Surrogate-model predictions

Crystal; Space group; System; Method; Migration barrier [eV]
Y2O3; Ia-3; Cu migration by the interstitial mechanism, bixbyite, charge -1; ML-estimated HSE06; 1.31